- Ac3ScBr12 in P63/m, (12-30) surface: ML-r2SCAN+rVV10 surface energy 0.3 J/m2
- (101)-oriented tetragonal O2PbU2 surface in #139: ML-r2SCAN surface energy 1.0 J/m2
- (31-42)-oriented rhombohedral MgN2Si surface in #155: ML-r2SCAN surface energy 1.8 J/m2
- K3NaBaW3O12 in Ia-3, (111) surface: ML-r2SCAN surface energy 0.3 J/m2
- (010)-oriented triclinic O16S3Si2Y6 surface in #2: ML-r2SCAN surface energy 0.8 J/m2
- (110)-oriented cubic AlHfIrMg surface in #216: ML-r2SCAN surface energy 1.8 J/m2
- VSe2Te2 in C2/m, (110) surface: ML-r2SCAN+rVV10 surface energy 0.2 J/m2
- (011)-oriented orthorhombic Ge8Hf4Mg surface in #44: ML-r2SCAN surface energy 1.1 J/m2
- (10-10)-oriented hexagonal AsBaNa surface in #189: ML-r2SCAN+rVV10 surface energy 0.7 J/m2
- (100)-oriented monoclinic C3Fe2Ti2 surface in #12: ML-r2SCAN surface energy 2.6 J/m2
- (21-1)-oriented monoclinic FO26Pb26Rb surface in #8: ML-r2SCAN surface energy 0.3 J/m2
- (311)-oriented orthorhombic Au5Ca6P surface in #65: ML-r2SCAN surface energy 0.7 J/m2